A fitted model's guesses for real and hypothetical materials (not first-principles results):

Formula	Space group	Method	Bulk resistivity times mean free path along the axis where the product is largest [×10⁻¹⁶ Ω m²]
CaPd2Ag	No. 139	ML-DFT-r2SCAN	17.4